At the ML-r²SCAN+rVV10 level, a film of NiAl (110) on tugarinovite-structured MoO2 (010) (remark: this method failed a lab check) shows a work of separation of 1.53 J/m².
At the ML-r²SCAN with HSE06 band edges level, Co on Si (110) (remark: this method failed a lab check) shows an electron barrier of 0.58 eV.
According to ML-DFT-r2SCAN, Cr3Cu on an amorphous Al2O3 substrate (remark: a learned potential made the glass) has a unrelaxed work of separation of 1.62 J/m².
At the ML-r²SCAN+rVV10 level, La4Y3Sb3Se15 [Aem2, orthorhombic] (at 300 kelvin) shows an isotopically pure lattice thermal conductivity of 0.90 W/(m K).
According to ML-r²SCAN with HSE06's shift, amorphous Ti41Nb31B28 oxide (remark: a learned potential made the glass; this method failed a lab check) has a predicted Tauc gap of 4.16 eV.
According to ML-DFT-r2SCAN, Li4Ca2LuAlSiN6 (010) [Cm, monoclinic] has a surface energy of 1.49 J/m2.
At the ML-r²SCAN+rVV10 level, CaCd3Se4 (201) [Cmmm, orthorhombic] shows an ionization energy of 5.18 eV.
At the ML-DFT-r2SCAN level, the (001) surface of ScPd5Al2 [I4/mmm] shows a work function of 4.19 eV.
According to ML-DFT-r2SCAN, SrNiAgBi2 (310) [I-43m, cubic] has a surface energy of 0.56 J/m2.
At the ML-RPBE level, UTiSi (101) [Pnma, orthorhombic] shows an adsorption energy of H by RPBE of -0.83 eV.
According to ML-DD-RSH-CAM, F on Se's site in AgCu2PSe4 [I-42m] (remark: further charges may be stable) has a transition level above valence band (0/-1) of 0.90 eV.
At the ML-r²SCAN+rVV10 with HSE06 band edges level, Al(001) on SrHfO3(001) (orthorhombic perovskite structure) shows an electron barrier of 1.30 eV.
According to ML-DFT-r2SCAN, amorphous (SiO2)0.608(SrO)0.361(Sc2O3)0.031 (remark: a learned potential made the glass) has a formation energy of -3.14 eV/atom.
At the ML-DFT-r2SCAN level, In2Si20Ir6Pd3Rh9 (001) [P21/m, monoclinic] shows a work function of 4.58 eV.
At the ML-DFT-r2SCAN level, V3Mn4Ga [Im-3m, cubic] shows a shear modulus of 80 GPa.
At the ML-HSE06 + SOC level, the In0.5625Ga0.4375As0.8125Sb0.1875/HgCdS (Hg content 50%) heterojunction, strained to In0.625Al0.375As (001) (remark: this method failed a lab check) shows a hole barrier from the first layer into the second of 1.06 eV.
According to ML-r²SCAN+rVV10 with HSE06 band edges, a film of RuAl (110) on rock salt-structured CaO (110) has an electron barrier of 1.98 eV.
According to ML-r²SCAN+U, with HSE06's ε∞, CaMn8O16 [Pc, monoclinic] has a static permittivity of 17.0.
At the ML-r²SCAN+rVV10 with HSE06 band edges level, Ir(111) on KBr(001) (rock salt structure) shows an electron barrier of 3.00 eV.
At the ML-r²SCAN+rVV10 level, amorphous Ge29Sb4S46Te21 (remark: a learned potential made the glass) shows a formation energy of -0.17 eV/atom.
At the ML-DFT-r2SCAN level, Ti3RhIr2 [Cmmm, orthorhombic] shows a plasma frequency of 4.81 eV.
At the ML model of the study of adsorption in HSE06+D4 (starting from r²SCAN's structures) level, Zr2Te3 (010) [C2/m, monoclinic] shows an adsorption energy of N by HSE06+D4 of -1.07 eV.
According to ML-HSE06 + SOC, the SiSn (Sn content 12.5%)/SiGe (Ge content 90.625%) heterojunction, strained to InP (001) (remark: this method failed a lab check) has a hole barrier from the first layer into the second of -0.37 eV.
At the ML-DFT-r2SCAN level, Re3Ga on an amorphous HfO2 substrate (remark: a learned potential made the glass) shows a unrelaxed work of separation of 1.30 J/m².